According to ML-r²SCAN+rVV10, Fm-3m Co2FeGa(110) on Pnma CaSnO3(001) (remark: this method failed a lab check) has an interface separation energy of 1.96 J m⁻². According to ML-r²SCAN+rVV10, orthorhombic GeSe(001) with a cubic CoCr$_{2}$O$_{4}$(100) overlayer (remark: this method failed a lab check) has an interface separation energy of 1.04 J m⁻². According to ML-r²SCAN+rVV10, orthorhombic SrSn(010) with a hexagonal V$_{2}$AlC(0001) overlayer (remark: this method failed a lab check) has an interface separation energy of 1.79 J m⁻². At the ML-r²SCAN+rVV10 level, rhombohedral LiTaO$_{3}$(11-20) with a rhombohedral ZnGeO$_{3}$(0001) overlayer (remark: this method failed a lab check) shows an interface separation energy of 1.19 J m⁻². According to ML-r²SCAN+rVV10, tetragonal AgIn$_{5}$Se$_{8}$(001) with a rhombohedral AgInO$_{2}$(01-12) overlayer (remark: this method failed a lab check) has an interface separation energy of 0.55 J m⁻². At the ML-r²SCAN+rVV10 level, I4/mmm Sr2ZnN2(110) on P63/mmc Hf2S(0001) (remark: this method failed a lab check) shows an interface separation energy of 2.90 J m⁻². At the ML-r²SCAN+rVV10 level, hexagonal YSi$_{2}$(10-11) with a cubic TiN(100) overlayer (remark: this method failed a lab check) shows an interface separation energy of 1.18 J m⁻². According to ML-r²SCAN+rVV10, cubic InSb(110) with a tetragonal WSi$_{2}$(110) overlayer (remark: this method failed a lab check) has an interface separation energy of 1.49 J m⁻². At the ML-r²SCAN+rVV10 level, Fm-3m PbSe(110) on F-43m InP(100) (remark: this method failed a lab check) shows an interface separation energy of 0.87 J m⁻². At the ML-r²SCAN+rVV10 level, I4/mmm TiAl3(112) on Fm-3m NaBr(100) (remark: this method failed a lab check) shows an interface separation energy of 0.39 J m⁻². At the ML-r²SCAN+rVV10 level, orthorhombic SrSnO$_{3}$(010) with a rhombohedral RbErS$_{2}$(10-11) overlayer (remark: this method failed a lab check) shows an interface separation energy of 1.07 J m⁻². According to ML-r²SCAN+rVV10, orthorhombic SrSi$_{6}$N$_{8}$(010) with a cubic ZrMo$_{2}$(111) overlayer (remark: this method failed a lab check) has an interface separation energy of 3.47 J m⁻². At the ML-r²SCAN+rVV10 level, I4/mcm Mo5Ge3(110) on Fm-3m Ba2MgWO6(110) (remark: this method failed a lab check) shows an interface separation energy of 1.48 J m⁻². According to ML-r²SCAN+rVV10, cubic LiCl(100) with an orthorhombic InBr(010) overlayer (remark: this method failed a lab check) has an interface separation energy of 0.23 J m⁻². At the ML-r²SCAN+rVV10 level, trigonal HfS$_{2}$(0001) with a cubic Laves phase YRh$_{2}$(111) overlayer (remark: this method failed a lab check) shows an interface separation energy of 1.83 J m⁻². According to ML-r²SCAN+rVV10, cubic PbSe(100) with a chalcopyrite CuBS$_{2}$(103) overlayer (remark: this method failed a lab check) has an interface separation energy of 0.54 J m⁻². At the ML-r²SCAN+rVV10 level, hexagonal Ti(10-11) with a rhombohedral PdCoO$_{2}$(01-12) overlayer, fit 2 (remark: this method failed a lab check) shows an interface separation energy of 5.06 J m⁻². At the ML-r²SCAN+rVV10 level, tetragonal HgCdTe$_{2}$(001) [zincblende (100)] with a tetragonal FePt(100) overlayer (remark: this method failed a lab check) shows an interface separation energy of 1.78 J m⁻². At the ML-r²SCAN+rVV10 level, TiO$_{2}$(100) [P4$_{2}$/mnm] with a hexagonal InGaO$_{3}$(11-20) overlayer (remark: this method failed a lab check) shows an interface separation energy of 1.00 J m⁻². According to ML-r²SCAN+rVV10, cubic SrTiO$_{3}$(100) with an orthorhombic perovskite GdGaO$_{3}$(100) overlayer (remark: this method failed a lab check) has an interface separation energy of 2.13 J m⁻². At the ML-r²SCAN+rVV10 level, P42/mnm RuO2(110) on Pcca BiGaO3(001) (remark: this method failed a lab check) shows an interface separation energy of 1.43 J m⁻². At the ML-r²SCAN+rVV10 level, monoclinic La$_{2}$SiO$_{5}$(010) with a hexagonal Ti(10-11) overlayer (remark: this method failed a lab check) shows an interface separation energy of 1.73 J m⁻². At the ML-r²SCAN+rVV10 level, cubic Fe$_{4}$N(110) with a cubic VN(100) overlayer (remark: this method failed a lab check) shows an interface separation energy of 3.21 J m⁻². According to ML-r²SCAN+rVV10, orthorhombic YGe$_{3}$(010) with a cubic C(100) overlayer (remark: this method failed a lab check) has an interface separation energy of 4.47 J m⁻². At the ML-r²SCAN+rVV10 level, rhombohedral BaSnF₆(11-20)/cubic TiNiSn(110), coincidence cell 2 (remark: this method failed a lab check) shows an interface separation energy of 1.62 J m⁻². At the ML-r²SCAN+rVV10 level, Pnma Ni2Si(001) on Fm-3m TiC(100) (remark: this method failed a lab check) shows an interface separation energy of 3.12 J m⁻². At the ML-r²SCAN+rVV10 level, orthorhombic SrSnO$_{3}$(010) with a cubic InSb(100) overlayer (remark: this method failed a lab check) shows an interface separation energy of 1.07 J m⁻². According to ML-r²SCAN+rVV10, tetragonal ScVO$_{4}$(101) with a cubic Ni$_{3}$Ge(111) overlayer (remark: this method failed a lab check) has an interface separation energy of 0.91 J m⁻². At the ML-r²SCAN+rVV10 level, cubic pyrochlore Ca$_{2}$Nb$_{2}$O$_{7}$(110) with a polar orthorhombic ZrO$_{2}$(110) overlayer (remark: this method failed a lab check) shows an interface separation energy of 1.65 J m⁻². According to ML-r²SCAN+rVV10, monoclinic ZrO$_{2}$(110) with a H-phase Ti$_{2}$AlN(10-10) overlayer (remark: this method failed a lab check) has an interface separation energy of 1.30 J m⁻². At the ML-r²SCAN+rVV10 level, cubic V$_{3}$Si(110) with a hexagonal V$_{2}$AlC(0001) overlayer (remark: this method failed a lab check) shows an interface separation energy of 5.28 J m⁻². At the ML-r²SCAN+rVV10 level, rhombohedral InBO$_{3}$(10-11) with an orthorhombic CaTiO$_{3}$(010) overlayer (remark: this method failed a lab check) shows an interface separation energy of 1.41 J m⁻².